Estimated by a model fitted to DFT

When a nearest-neighbor pair of a H atom at an interstitial site and a Be atom occupying a Hf site in baddeleyite-type HfO2 is calculated with ML-estimated HSE06 (remark: shallow levels aren't counted), the thermodynamic -1/-3 level above the valence band is 4.82 eV.
We ran estimated HSE06 on the Re_Mo-O_i complex in bulk 2H-MoS2 and found that its pair binding energy (Re_Mo(+1) + O_i(0) → Re_Mo–O_i(+1)) is 0.06 eV.
We ran surrogate HSE06 on one Ga atom in an interstitial position and W on the Ga sublattice side by side in beta-Ga2O3 [C2/m] (remark: shallow levels aren't counted) and found that its ε(+3/+1) referenced to the valence band edge is 3.46 eV.
We ran ML-estimated HSE06 on a Be atom occupying a Si site next to S on the O site in α-quartz SiO2 (remark: shallow levels aren't counted) and found that its (+1/0) level measured from the valence band maximum is 2.3 eV.
We ran ML-predicted HSE06 on Lu on In's site next to Mg on Zn's site in InGaZnO4 [P2/m] (an ordered alloy) (remark: shallow levels aren't counted) and found that its transition level for +1/0 relative to the VBM is 0.04 eV.
When P on Ti's site next to interstitial Mn in tetragonal SrTiO3 [I4/mcm] is calculated with ML-HSE06 (remark: shallow levels aren't counted), the transition level for +1/0 relative to the VBM is 3.23 eV.
We ran surrogate HSE06 on C in interstitial configuration carrying total charge -1 in GaAs [F-43m] (zinc-blende) and found that its rate-limiting migration barrier is 1.01 eV.
When a complex of the Co_i defect and an extra H atom between lattice sites at nearest-neighbour separation in rock-salt MgO is calculated with ML-HSE06 (remark: shallow levels aren't counted), the +3/+2 ionization level above the VBM is 2.34 eV.